At the ML-r²SCAN level, Er1 Mg3 Mo3 Ru9 Ta6 in P4/mmm shows a ρ$_{0λ}$ along the best axis of 20.0 ×10⁻¹⁶ Ω m².
At the ML-r²SCAN level, In5 Pd4 V4 in I4/m shows a ρ$_{0λ}$ along the best axis of 22.1 ×10⁻¹⁶ Ω m².